# Values estimated by a neural network for materials that may not exist

- Mg₆NiSn₂ (space group Immm, no. 71): ML-r²SCAN shear modulus of elasticity 24 GPa
- WNi₅Zn₄ (space group P4/mmm, no. 123): ML-r²SCAN shear modulus of elasticity 78 GPa
- Au₂TeO₆ (space group P2₁/c, no. 14): ML-r²SCAN shear modulus of elasticity 37 GPa
- Cs₂AlH₄F (space group P2₁, no. 4): ML-r²SCAN shear modulus of elasticity 7 GPa
- Mg₃Al₁₂B₂O₂₄ (space group Pnma, no. 62): ML-r²SCAN shear modulus of elasticity 125 GPa
- Sc₆RhP₂S₃ (space group C2/m, no. 12): ML-r²SCAN shear modulus of elasticity 59 GPa
- Eu2ScP2Br (space group R-3m): ML-r²SCAN shear modulus of elasticity 33 GPa
- Na₂Mg₂O₃ (space group P4₃2₁2, no. 96): ML-r2SCAN+U shear modulus of elasticity 39 GPa
- Hf₄Ag₄SbPt₇ (space group I4/mmm, no. 139): ML-r2SCAN+rVV10 shear modulus of elasticity 59 GPa
- B₃O₃N (space group P6₃/mmc, no. 194): ML-r2SCAN+U shear modulus of elasticity 60 GPa
- LaCuP₂ (space group P4/nmm, no. 129): ML-r²SCAN shear modulus of elasticity 52 GPa
- Li₃Pd₆Cu₃Si₄ (space group F4̄3m, no. 216): ML-r²SCAN shear modulus of elasticity 43 GPa